Compound & Space group & Theory & Bulk elastic modulus [GPa] \\
\hline
Sc3PN5 & P-1 & ML-r2SCAN+rVV10 & 170 \\
Hf$_{9}$Zr$_{3}$V$_{2}$As$_{6}$C$_{8}$ & R$\bar{3}$m, rhombohedral & ML-r2SCAN meta-GGA & 179 \\
Ba2Ni8Ge2As3 & Pmm2 & ML-r2SCAN meta-GGA & 83 \\
LaY$_{3}$Zr$_{4}$AlGa$_{4}$Rh$_{3}$ & Pmmm, orthorhombic & ML-r2SCAN meta-GGA & 97 \\